Values estimated by a neural network for real and hypothetical materials (not simulated directly).

Q: What does ML-r²SCAN with HSE06 band edges give for Se on Cl's site in NdOCl (P4/nmm) (remark: further charges may be stable; 4f levels left out)?
A: The transition level above valence band (0/-1) is 2.1 eV.